## Ni4Y2CGe3 (P321, #150)
ML-r2SCAN meta-GGA results
plasma frequency: 3.30 eV

## Ga12BiAs11 (P3m1), (11-20) surface, from the bulk band edges
ML-HSE06 hybrid DFT results
ionization potential: 4.88 eV

## Sr2Cd3Se5 (I-4m2), (001) surface, from the bulk band edges
ML-HSE06 hybrid DFT results
ionization potential: 6.03 eV

## Bi3Ni3Ti2 (Cm, #8)
ML-r2SCAN+rVV10 results
estimated band gap: 0.00 eV

## amorphous Zn54Al24Sn13Ga9 oxide
ML-r2SCAN+rVV10 results
remark: a learned potential made the glass
formation energy: -2.06 eV/atom

## Li3As (lithium arsenide) (P6_3/mmc, #194), (10-11)-oriented surface
ML-r2SCAN meta-GGA results
ionization potential: 3.05 eV

## monolayer WSSe (S side down) on Au(100)
ML-r2SCAN+rVV10 results
unrelaxed work of separation: 0.69 J/m²

## Ba3V2O8 (barium orthovanadate) (Cmce, #64), (401)-oriented surface
ML-r2SCAN meta-GGA results
adsorption energy of NH3 by r2SCAN: -0.90 eV

## crystalline Zr3SiC4 on amorphous Al2O3
ML-r2SCAN meta-GGA results
remark: a learned potential made the glass; this method failed a lab check
effective work function: 3.76 eV

## potassium niobate/KTaxNb1−xO3 (x = 0.5) on a (001) KNbO3 substrate
an ML model of a dielectric-dependent hybrid + SOC results
remark: this method failed a lab check
electron barrier from the first layer into the second: 0.29 eV

## ScAuO3 (Pbcm), (100) surface
ML-r2SCAN meta-GGA results
ionization potential: 6.31 eV

## AlInP2(100) [zincblende (110)] on a GST124(0001) substrate
ML-r2SCAN+rVV10 with HSE06 band edges results
valence offset (film less substrate): -0.65 eV

## sodium tantalate/YLuO3 on a (001) SrTiO3 substrate
an ML model of a dielectric-dependent hybrid + SOC results
remark: this method failed a lab check
hole barrier from the first layer into the second: -0.75 eV

## MoSn3SeO7 (P2_1/c, #14)
ML-DFT (PBEsol) results
resistivity at 300 K: 54 μΩ cm

## ZnY4PTe2 (P2/m, #10)
ML-r2SCAN+rVV10 results
shear modulus: 38.5 GPa

## Pd3Sn(110)/praseodymium niobate (22-1) interface
ML-r2SCAN+rVV10 with HSE06 band edges results
remark: this method failed a lab check; 4f levels left out
electron barrier: 1.73 eV

## Sc2CuB4O10 (P2_1/c, #14), T/K = 300
ML-r2SCAN+U results
isotopically pure lattice thermal conductivity: 8.4 W/(m K)

## SnPbCs2 (C2/c, #15), (31-3)-oriented surface, from the bulk band edges
ML-r2SCAN meta-GGA results
ionization potential: 2.23 eV

## titanium nitride (001) on a lanthanum oxybromide (001) (matlockite structure) substrate
ML-r2SCAN+rVV10 results
remark: this method failed a lab check
work of separation: 0.32 J/m²

## palladium silicide/AlGaN2(000-1) Schottky contact
ML-r2SCAN with HSE06 band edges results
remark: this method failed a lab check
electron barrier: 2.76 eV

## CuRhZrHf (Amm2, #38), (119)-oriented surface
ML-r2SCAN meta-GGA results
surface energy: 1.84 J/m²

## As2S11 (P1)
ML-r2SCAN+D4 results
bulk modulus: 9.7 GPa

## titanium aluminide (110)/PZT 50/50 (110) [perovskite (100)] interface
ML-r2SCAN+rVV10 with HSE06 band edges results
remark: this method failed a lab check
electron barrier: 0.49 eV

## amorphous Al0.55Si0.23Ti0.17La0.05O1.7
ML-r2SCAN with HSE06's shift results
remark: a learned potential made the glass; this method failed a lab check
estimated Tauc gap: 4.53 eV